Pt4Y2Zn3(131) surface (Cmce) was studied in ML-r²SCAN, where its surface energy equals 1.41 J/m2.